Surrogate-model predictions

Compound & Theory & Remark & Result \\
\hline
Ni(001) deposited on NaCl(001) & ML-predicted r²SCAN+rVV10 & this method failed a lab check: a work of adhesion's change between two substrates & interface separation energy 0.56 J m-2 \\
YRh$_2$(111) (Fd$\bar{3}$m)/InSe(0001) (P6$_3$/mmc) & ML-predicted r²SCAN+rVV10 & this method failed a lab check: work of separation & work of separation per unit area 1.59 J m-2 \\
Pt(111) deposited on LaInO$_3$(100) & ML-predicted r²SCAN+rVV10 & this method failed a lab check: a work of adhesion's change between two substrates & interface separation energy 1.76 J m-2 \\
CuAu(101) deposited on BaWO$_4$(101) & ML-predicted r²SCAN+rVV10 & this method failed a lab check: a work of adhesion's change between two substrates & interface separation energy 0.51 J m-2 \\